compound	theory	remark	result
amorphous Hf₁₈.₄Zr₁₃.₈Mg₆.₁O₄₄.₅N₁₇.₃	ML-r²SCAN+rVV10	a learned potential made the glass	formation energy -3.01 eV/atom
crystalline Zr3HfC4 on amorphous Al2O3	ML-DFT-r2SCAN	a learned potential made the glass	unrelaxed work of separation 1.55 J/m²